Q: What does ML-HSE06 give for Ba₂HoGaO₅ (space group Cmc2₁) (remark: 4f levels left out)?
A: The estimated VBM–CBM gap is 4.56 eV.

Task: estimate the ML-HSE06 result for V₈Ga₈Si₃ (space group R3̄c).
Answer: estimated VBM–CBM gap 0.00 eV